ML-r2SCAN+rVV10 gives Si$_{0.85}$Sr$_{0.15}$O$_{1.688}$N$_{0.108}$ glass (remark: a learned potential made the glass) a mass density ρ$_{m}$ of 2.68 g/cm³.